Machine-learning estimates, not calculations

When the interface between W(110) and AlN(11−20) is calculated with estimated r²SCAN+rVV10 (remark: this method failed its lab check), the work of separation is 2.63 J/m². When rutile IrO2(110) with a tetragonal TaMoN(001) overlayer is calculated with estimated r²SCAN+rVV10, the work of separation is 3.43 J/m². When Pmmn RuB2(001) on Fm-3m Co(111) is calculated with estimated r²SCAN+rVV10, the work of separation is 3.01 J/m². We ran estimated r²SCAN+rVV10 on body-centered tetragonal In(110) with a cubic ZrB12(100) overlayer and found that its work of separation is 2.02 J/m². We ran estimated r²SCAN+rVV10 on trigonal MgI2(01-11) with an orthorhombic YSi(010) overlayer (remark: this method failed a lab check: work of separation) and found that its work of separation is 0.78 J/m². When Im-3m Li(100) on F-43m NbRuSb(110) is calculated with estimated r²SCAN+rVV10 (remark: this method failed a lab check: work of separation), the work of separation is 1.97 J/m². We ran estimated r²SCAN+rVV10 on tetragonal ZrS(001) with a hexagonal Nb5N6(10-10) overlayer and found that its work of separation is 2.01 J/m². When cubic Li2AgSb(110) with a CsCl-type ThTe(111) overlayer is calculated with estimated r²SCAN+rVV10 (remark: this method failed a lab check: work of separation), the work of separation is 1.37 J/m². We ran estimated r²SCAN+rVV10 on hexagonal ZnS(0001)A with a cubic Li2Te(111) overlayer and found that its work of separation is 0.38 J/m². We ran estimated r²SCAN+rVV10 on fcc Cu(100) with a hexagonal Zr5Ge3(0001) overlayer and found that its work of separation is 3.05 J/m². When monoclinic NdNbO4(010) with an orthorhombic PtSi(100) overlayer is calculated with estimated r²SCAN+rVV10 (remark: this method failed a lab check: work of separation), the work of separation is 1.23 J/m². When the interface between Ce(111) and C-terminated WC(0001) is calculated with estimated r²SCAN+rVV10 (remark: this method has passed no lab check, and failed one on pairs that react), the work of separation is 6.2 J/m².